Properties predicted by machine learning for possibly hypothetical materials (not calculations)

| Formula | Symmetry | Case | Theory | Remark | Result |
|---|---|---|---|---|---|
| Y2Sc3Ag5Te10 | P21/c | Ag on Sc's site | ML-r²SCAN+rVV10 with HSE06 band edges | further charges may be stable | transition level above valence band (0/-1) 0.00 eV |
| Ca4TeSe2S | P32 | (10-10) surface | ML-r2SCAN | - | surface energy 0.62 J/m2 |